Q: What does ML-DFT-r2SCAN give for HgZnTe2 (P-4m2)?
A: The shear modulus is 18.5 GPa.

Q: What does ML-DFT-r2SCAN give for Hf6ZrSnO16 (P-42m)?
A: The shear modulus is 47.7 GPa.

Task: estimate the ML-DFT-r2SCAN result for KHf2Ti2N5 (R-3m).
Answer: shear modulus 118 GPa

Q: What does ML-DFT-r2SCAN give for Lu5Zn6Cd4Sn5 (Fm-3m)?
A: The shear modulus is 34.2 GPa.

Task: estimate the ML-DFT-r2SCAN result for Ti6Co4Si3N5 (P42/mcm).
Answer: shear modulus 150 GPa

Q: What does ML-DFT-r2SCAN give for Ca2La4V9Te10 (Pmm2)?
A: The shear modulus is 31.8 GPa.

Task: estimate the ML-DFT-r2SCAN result for Ti2V30Ga18Ge9 (Cm).
Answer: shear modulus 89 GPa

Q: What does ML-r²SCAN+rVV10 give for C10H10CdCl2O2 (P21/c)?
A: The shear modulus is 6.6 GPa.

Task: estimate the ML-r²SCAN+rVV10 result for Na6HCl5 (C2/m).
Answer: shear modulus 16.9 GPa

Task: estimate the ML-r²SCAN+U result for Cr2(PO4)Br (P21/c).
Answer: shear modulus 38.6 GPa

Task: estimate the ML-DFT-r2SCAN result for Sc9As2C6 (P4/mmm).
Answer: shear modulus 73 GPa

Task: estimate the ML-DFT-r2SCAN result for Ga3BaAu2 (C2/m).
Answer: shear modulus 22.5 GPa

Q: What does ML-DFT-r2SCAN give for LiCuIn4 (Imma)?
A: The shear modulus is 20.4 GPa.

Task: estimate the ML-r²SCAN+rVV10 result for InBN2 (Pna21).
Answer: shear modulus 118 GPa

Task: estimate the ML-DFT-r2SCAN result for CrRu6Ir2 (C2/m).
Answer: shear modulus 196 GPa

Task: estimate the ML-DFT-PBEsol result for Ba2NiAu (Amm2).
Answer: shear modulus 12.5 GPa

Q: What does ML-DFT-r2SCAN give for Th3ZrTc (R3)?
A: The shear modulus is 27.2 GPa.

Task: estimate the ML-DFT-r2SCAN result for La5Ta4Si2Rh4 (Pnma).
Answer: shear modulus 35.5 GPa

Task: estimate the ML-DFT-r2SCAN result for Sr7CaPt2O12 (R32).
Answer: shear modulus 58 GPa

Q: What does ML-DFT-r2SCAN give for Cu2HgSnTeSe3 (Cm)?
A: The shear modulus is 21.1 GPa.

Task: estimate the ML-r²SCAN+rVV10 result for VTe7IrPt (Cm).
Answer: shear modulus 24.5 GPa

Q: What does ML-r²SCAN+rVV10 give for Mg2ZnCdS4 (I-42m)?
A: The shear modulus is 21.8 GPa.

Q: What does ML-DFT-r2SCAN give for BaHf15Si16 (Cm)?
A: The shear modulus is 85 GPa.

Q: What does ML-DFT-PBEsol give for Pt9ZnIn2 (P4/mmm)?
A: The shear modulus is 73 GPa.

Q: What does ML-DFT-r2SCAN give for RuPt2Zn (I4/mmm)?
A: The shear modulus is 88 GPa.

Q: What does ML-DFT-r2SCAN give for La2Rh4AlGe3 (P-4m2)?
A: The shear modulus is 38.0 GPa.

Q: What does ML-DFT-r2SCAN give for LaY4Sc6Ni9Ag8 (Pc)?
A: The shear modulus is 29.1 GPa.

Task: estimate the ML-DFT-r2SCAN result for LiSr3GaSb2Se2 (P2/m).
Answer: shear modulus 27.5 GPa

Task: estimate the ML-r²SCAN+rVV10 result for RbInBr6 (P1).
Answer: shear modulus 4.19 GPa

Q: What does ML-r²SCAN+rVV10 give for Sn3SeTe2 (P-3m1)?
A: The shear modulus is 32.0 GPa.

Q: What does ML-DFT-r2SCAN give for Zr7ScC4N4 (Immm)?
A: The shear modulus is 184 GPa.

Q: What does ML-DFT-r2SCAN give for Pd2Ag2Ga7 (C2/m)?
A: The shear modulus is 31.4 GPa.